Surrogate-model predictions for possibly hypothetical materials.

With ML-r²SCAN, we obtain for a (010) slab of La2 Mo2 S9 (P1) a specific surface energy of 0.3 J m⁻².

Calculations on Ca1 F13 K2 Mg2 Rb4 Tl1 (P1̄) with ML-r²SCAN yield a formation enthalpy of -3.3 eV per atom.

Calculations on amorphous Si68B19Mg13 oxide with ML-r2SCAN+rVV10 (remark: a learned potential made the glass) yield a Young's modulus of 60 GPa.

Calculations on KCuGeS3 (P2221) with ML-r²SCAN yield a shear modulus of 18 GPa.

With ML-r²SCAN, we obtain for CoNi4Zn (P4/mmm) an estimated energy gap of 0.0 eV.

Calculations on a (013) slab of Ca6 Cu2 Zn1 (Immm) with ML-r²SCAN yield a workfunction of 2.9 eV.

With ML-r2SCAN+rVV10, we obtain for ZrYOxNy glass (Zr:Y = 58:42, O:N = 80:20) (remark: a learned potential made the glass) a gravimetric density of 5.3 g/cm^3.

With ML-r2SCAN+rVV10, we obtain for I4̄2m Cu₂CdSiTe₄(110)/I4̄2d CuGaSe₂(110), lattice match 2 (remark: this method failed a lab check) a work per unit area to separate the interface into two free surfaces of 0.5 J m⁻².

With ML-r2SCAN+rVV10, we obtain for P4/mmm CoPt(001)/R3̄m SrCN₂(011̄2) (remark: this method failed a lab check) a work per unit area to separate the interface into two free surfaces of 1.0 J m⁻².

Calculations on non-crystalline Mo₀.₇₈Ge₀.₁B₀.₁₂ with ML-r²SCAN (remark: a learned potential made the glass) yield a gravimetric density of 9.3 g/cm^3.

Calculations on K2PtSe2 (Immm) with ML-r2SCAN and r2SCAN+rVV10 yield a static dielectric constant ε0 of 9.

With ML-r2SCAN+rVV10, we obtain for P4/nmm SrHBr(001) on P63/mmc InGaO3(11-20) (remark: this method failed a lab check) a work per unit area to separate the interface into two free surfaces of 0.4 J m⁻².

With ML-r2SCAN with HSE06 band edges, we obtain for the ZnO(0001)/Y₅Ge₃ interface (remark: this method failed a lab check) an n-type Schottky barrier height of -0.5 eV.

Calculations on the (110) surface of CaPd6Ga (Fm-3m) with ML-r²SCAN yield a specific surface energy of 1.3 J m⁻².

With ML-r2SCAN+rVV10 with HSE06 band edges, we obtain for a P4/nmm ZrSiSe(001) contact to P3̄m1 CaMg₂As₂(101̄1) (remark: this method failed a lab check) an n-type Schottky barrier height of 1.9 eV.

Calculations on Cd in Ni at 400 K with ML-r²SCAN yield a segregation free energy at grain boundaries (ΔF_seg) of -0.7 eV.